Surrogate-model predictions

## diamond cubic silicon, F_Si-Sb_Si pair
ML-predicted hybrid DFT (HSE06) results
remark: shallow levels aren't counted
(+/0) thermodynamic transition level above the valence band edge: 0.5 eV

## 2H-molybdenum disulfide, Al_Mo-C_S pair
ML-estimated hybrid DFT (HSE06) results
remark: shallow levels aren't counted
(2−/3−) thermodynamic transition level above the valence band edge: 1.26 eV

## hexagonal lanthanum oxide (No. 164), S_O-Fe_i pair
surrogate hybrid DFT (HSE06) results
remark: shallow levels aren't counted
(7+/6+) thermodynamic transition level below the conduction band edge: 4.41 eV

## beta-silicon nitride, Hf_Si-Cr_i pair
ML-estimated hybrid DFT (HSE06) results
E_bind (positive = bound) for (Hf_Si–Cr_i) (q = +3) formed from Hf_Si (q = 0) + Cr_i (q = +3): 0.37 eV

## diamond (carbon), Sn_C-Li_i pair
ML-estimated hybrid DFT (HSE06) results
remark: shallow levels aren't counted
(+/0) thermodynamic transition level above the valence band edge: 3.89 eV

## rhombohedral perovskite lanthanum aluminate, pair made of substitutional Cu on the La site and a vanadium interstitial
ML-estimated hybrid DFT (HSE06) results
E_bind (positive = bound) for (Cu_La–vanadium_i) (q = +3) formed from Cu_La (q = -1) + vanadium_i (q = +4): 2.24 eV

## hexagonal gallium nitride, Hf_Ga-Mn_Ga pair
estimated hybrid DFT (HSE06) results
E_bind (positive = bound) for EF at midgap: 0.62 eV

## cubic gallium phosphide (No. 216), Br_i diffusion, zinc-blende, q=+1
estimated hybrid DFT (HSE06) results
migration barrier: 1.28 eV

## h-boron nitride (No. 194), C_N-Re_B pair
ML-estimated hybrid DFT (HSE06) results
E_bind (positive = bound) for (C_N–Re_B) (q = +1) formed from C_N (q = 0) + Re_B (q = +1): 3.16 eV

## 4H-silicon carbide, S_Si-Fe_i pair
ML-estimated hybrid DFT (HSE06) results
remark: shallow levels aren't counted
(2+/+) thermodynamic transition level above the valence band edge: 1.62 eV

## cubic cobalt disilicide (No. 225), diffusion of the Al_Si-V_Si complex, fluorite-type
estimated DFT (r2SCAN) results
migration barrier: 1.95 eV

## α-quartz silica, Y_Si-Li_i pair
estimated hybrid DFT (HSE06) results
remark: shallow levels aren't counted
(+/0) thermodynamic transition level below the conduction band edge: 6.63 eV

## Y2O3 (Ia-3), I migration by the vacancy mechanism, bixbyite, on O's site, paired with a vacancy of O, charge -1
ML-DFT (r2SCAN) results
migration barrier: 3.26 eV

## w-aluminum nitride, Be_Al-Cd_Al pair
ML-hybrid DFT (HSE06) results
E_bind (positive = bound) for EF at the CBM: -0.45 eV

## zinc-blende ZnSe, Be_Zn-V_Se pair
estimated hybrid DFT (HSE06) results
E_bind (positive = bound) for (Be_Zn–V_Se) (q = 0) formed from Be_Zn (q = 0) + V_Se (q = 0): 0.1 eV

## 2H-tungsten diselenide (No. 194), O_Se-Sc_W pair
ML-predicted hybrid DFT (HSE06) results
remark: shallow levels aren't counted
(0/−) thermodynamic transition level above the valence band edge: 0.24 eV

## wurtzite BeO (P63mc), Si on Be's site next to interstitial K
ML-hybrid DFT (HSE06) results
E_bind (positive = bound) for (Si_Be–K_i) (q = -3) formed from Si_Be (q = -2) + K_i (q = -1): 3.06 eV

## tetragonal titanium dioxide (No. 141), diffusion of the Zn_Ti-V_Ti complex, anatase, q=-4
estimated DFT (r2SCAN) results
migration barrier: 2.28 eV

## CuAu-I ordered In0.5Ga0.5As (No. 115), Ga_As-Sr_In pair, ordered alloy structure
ML-predicted hybrid DFT (HSE06) results
E_bind (positive = bound) for EF at midgap: 0.33 eV

## monoclinic hafnium oxide, K_Hf-Na_Hf pair
ML-hybrid DFT (HSE06) results
E_bind (positive = bound) for EF at midgap: -1.24 eV

## cubic gallium arsenide, Li_i-N_i pair
ML-hybrid DFT (HSE06) results
remark: shallow levels aren't counted
(+/0) thermodynamic transition level above the valence band edge: 0.19 eV

## cubic zinc telluride, Al_Zn-F_Te pair
ML-estimated hybrid DFT (HSE06) results
remark: shallow levels aren't counted
(0/2−) thermodynamic transition level above the valence band edge: 2.24 eV

## θ-alumina, Cd_Al-Mg_Al pair
ML-hybrid DFT (HSE06) results
E_bind (positive = bound) for EF at midgap: -0.52 eV

## cubic indium oxide (No. 206), diffusion of the N_O-V_O complex, bixbyite, q=+3
ML-DFT (r2SCAN) results
migration barrier: 1.48 eV

## cubic cuprous oxide (No. 224), W_i diffusion, cuprite, q=+1
ML-DFT (r2SCAN) results
migration barrier: 1.04 eV

## beta-gallium oxide (No. 12), C_O-Mo_Ga pair
surrogate hybrid DFT (HSE06) results
E_bind (positive = bound) for (C_O–Mo_Ga) (q = +5) formed from C_O (q = +4) + Mo_Ga (q = +1): -1.45 eV

## monoclinic zirconia (No. 14), Cl_O-In_Zr pair
ML-estimated hybrid DFT (HSE06) results
remark: shallow levels aren't counted
(4+/2+) thermodynamic transition level above the valence band edge: 0.44 eV

## monoclinic ordered Hf0.5Zr0.5O2 (No. 7), La_Zr-Sc_Hf pair, ordered alloy structure
estimated hybrid DFT (HSE06) results
E_bind (positive = bound) for (La_Zr–Sc_Hf) (q = 0) formed from La_Zr (q = 0) + Sc_Hf (q = 0): 0.98 eV

## rhombohedral lithium tantalate (No. 161), diffusion of the Si_O-V_O complex, rhombohedral, q=0
ML-DFT (r2SCAN) results
migration barrier: 2.67 eV

## wurtzite ZnO (P63mc), Si on Zn's site next to interstitial Li
ML-estimated hybrid DFT (HSE06) results
E_bind (positive = bound) for neutral pair from neutral constituents: -1.03 eV

## ceria (CeO2) (No. 225), pair made of substitutional Ca on the Ce site and a vanadium interstitial
estimated hybrid DFT (HSE06) results
remark: shallow levels aren't counted
(3+/2+) thermodynamic transition level above the valence band edge: 0.33 eV

## cubic germanium (No. 227), Co_i diffusion, diamond-cubic, q=+3
estimated DFT (r2SCAN) results
migration barrier: 0.72 eV